Estimates, from a fitted model

# ML-estimated band gap energy [eV]; ML-estimated formation enthalpy [eV/atom]
bismuth yttrium vanadium oxide Bi0.11Y0.89VO4: 3.4 -3.05
lanthanum cobalt indium selenide La3CoInSe7: 1.2 -1.61
cesium zinc selenide Cs2Zn3Se4: 3.2 -1.12
Al6.3Ga0.7Sb3As4: 1.6 -0.42
zinc samarium indium telluride Zn2SmInTe5: 1.1 -0.80
tin manganese sulfide Sn0.99Mn0.01S2: 2.2 -0.53
CeP2H2O8: 3.3 -2.50
TmI2.88Cl0.12 (R-3): 3.5 -1.58